# Surrogate-model predictions (not simulated directly)

At the ML-r²SCAN level, Zr2NbGa2 (space group P4/mbm) shows a shear modulus of 80 GPa.
According to ML-HSEsol, CdI2Cl4 (space group Imma) has an electronic permittivity of 3.88.
According to ML-HSE06+SOC, the CdSe1−xTex (x = 0.6875)–InP heterointerface grown on GaSb(001) (remark: this method failed a lab check) has a hole barrier from the first layer into the second of 0.20 eV.
At the ML-r²SCAN level, the IrSn–GaN (10-10) interface shows an interface energy of 1.57 J/m².
According to ML-r²SCAN+rVV10, Se-Si-Sb-Ge glass (29 at.% Si, 17 at.% Sb and 7 at.% Ge, balance Se) (remark: a learned potential made the glass) has a density of 4.02 g/cm³.
According to ML-r²SCAN, IrO2 on CdS(000-1) has an interface energy of 0.02 J/m².
At the ML-r²SCAN+U level, a (11-20)-oriented surface of Mg4CoO5 (space group R-3m) shows a surface energy of 1.67 J/m².
At the ML-PBEsol+SOC level, SiGe2PdPt5Rh2 (space group P-6m2) shows a resistivity at 300 K of 35.6 μΩ cm.